crystal & space group & system & method & result \\
\hline
BaSc3Zn4 & P4/mmm & - & ML-r²SCAN & free-carrier plasma frequency 3.58 eV \\
(NH4)2(H3PO4)(TeO4) & Pc & - & ML-HSE & predicted band-gap energy 5.64 eV \\
LiCoRu4O8 & F-43m & neutral point defect V_O, O-rich & ML-r²SCAN & defect formation energy 3.75 eV \\
Sr3GeI2 & C2/m & - & ML-r2SCAN+rVV10 & formation enthalpy -1.34 eV/atom \\